These notes report only estimates from a machine-learned model of what the named methods would give, not calculations or measurements. Some random noise has been added.

Property: defect-pair binding energy (all species neutral, positive for attraction); system: a pair of adjacent defects in silicon comprising an interstitial Mn atom and the Pd_i defect; ML-predicted HSE06 value: 1.2 eV.
As for Si containing Ta substituting for Si and one C atom in an interstitial position as nearest neighbours, the binding energy (energy released when two neutral defects form a neutral pair) with ML-predicted HSE06 comes out at 3.0 eV.
The ML-predicted HSE06 value of the binding energy (energy released when two neutral defects form a neutral pair) for a single Cr atom replacing Si and As substituting for Ge on neighbouring sites in SiGe, ordered as zinc blende (the real alloy is random) is about 1.7 eV.
The binding energy (cost of moving the two defects far apart, all species neutral) for the nearest-neighbour pair of Pd at an interstitial site and one Cl atom in an interstitial position in α-Al2O3, according to ML-predicted HSE06, is 5.1 eV.
Estimated pairing energy (isolated neutral defects minus neutral pair, positive if bound) for one Al atom in place of a host Zr atom next to substitutional Ni on the Zr site in monoclinic ZrO2 (ML-predicted HSE06): 0.30 eV.
For the Os(0001)/B-type pentoxide-type Nb2O5(111) interface after the addition of 6.0e14 F atoms per square centimetre (remark: not checked against measurements), the ML-predicted r2SCAN relaxed work of separation (cost per unit area of detaching the film, with the impurity on the more favourable face) is 1.1 J/m2.
As for the interface between TiAl(101) and X1 oxyorthosilicate-type La2SiO5(-101) containing F at 10.4 atoms per nm² (remark: this method failed a lab check: a work of adhesion's change between two substrates), the relaxed adhesion energy (work per area to split the interface, minimized over which surface keeps the impurity) with ML-predicted r2SCAN+rVV10 comes out at 0.6 J/m².
Note on a pair of adjacent defects in monolayer WS2 comprising C occupying one S site and one Si atom in place of a host S atom: binding energy (neutral pair relative to its separate neutral parts, positive if bound) with ML-predicted HSE06 is 1.8 eV.
This section concerns the interface between Pt(001) and In2O3(0001) (corundum structure) containing H at a dose of 3.8e14 cm^-2 (remark: not checked against measurements), whose interfacial work of separation (both surfaces relaxed, impurity retained by the one that binds it more strongly) in ML-predicted r2SCAN is 0.9 J/m2.
Using ML-predicted HSE06, we find that the binding energy (drop in energy from two distant neutral defects to one neutral pair) for SiGe, ordered as zinc blende (the real alloy is random) containing Ru substituting for Si and Zr at a site normally held by Ge as nearest neighbours is 1.3 eV.
For the segregation energy (energy change on moving the dopant from inside the semiconductor to its most stable interface site) of interstitial Ru at the interface of Pt2Si on SiGe(110) (remark: an idealized interface), ML-predicted r2SCAN yields -2.6 eV.
Going by ML-predicted HSE06, the cluster binding energy (isolated neutral vacancy and dopants minus the neutral cluster) for the dopant-decorated vacancy AlTe3V in silicon should be about 9.50 eV.
We report the ML-predicted HSE06 defect-defect binding energy for a pair of adjacent defects in HfO2 (Pca21) comprising a vacancy on the O sublattice and one Fe atom in place of a host Hf atom (remark: all defects neutral) as 4.3 eV.
ML-predicted HSE06 neutral complex binding energy for a complex of an added B atom on top of the layer and the Ga_W substitutional defect at nearest-neighbour separation in monolayer WS2: about 3.8 eV.
